Table 1. Selected properties of Ti₀.₆₈Al₀.₃₂N. ML-estimated Young's modulus: 476 GPa

Table 1. Selected properties of Li3Zr2C3N2. ML-estimated Young's modulus: 228 GPa

Table 1. Selected properties of HfZrCN. ML-estimated Young's modulus: 434 GPa

Table 1. Selected properties of Co9.74V3.26. ML-estimated Young's modulus: 241 GPa